compound	space group	system	method	remark	result
Ba₂CaAsCl₃	R3̄c	-	ML-r²SCAN+rVV10	-	hole effective mass 1.94 m₀
melt-quenched amorphous Si₀.₆₆Al₀.₂₃P₀.₁₁O₁.₉₄	-	-	ML-r²SCAN+rVV10	a learned potential made the glass	formation energy per atom (E_form) -2.93 eV atom⁻¹
Ag4TeS4	I4/m	-	ML-DFT-r2SCAN	-	shear modulus μ 8.3 GPa
beta-tin(II) tetraborate	-	substitutional antimony impurity at the tin site	ML-r²SCAN with HSE06 band edges	further charges may be stable	acceptor ionization energy (0/-1) 4.00 eV
ZnY₂Te₄	Pnma	at a temperature of 300 K	ML-r²SCAN+rVV10	-	k_L (no isotope scattering) 2.31 W/mK
La₂Hf₅NbN₈	I4/mmm	(001) facet	an ML model of the study of adsorption in HSE06 (starting from r²SCAN's structures)	-	energy of oxygen adsorption with the Heyd–Scuseria–Ernzerhof (HSE06) functional -1.26 eV
SbPtTe	P2₁3	(210) facet	ML-RPBE	-	E_vac − E_F 4.50 eV
two-layer CuI₂ (bulk space group 166)	-	-	ML-r²SCAN+rVV10	this method failed a lab check	work of adhesion (W_ad) 0.241 J/m2